The (111) surface of Cs2PbO3 (space group Pn-3m) was studied in ML-r2SCAN meta-GGA, where its ionisation energy equals 3.7 eV.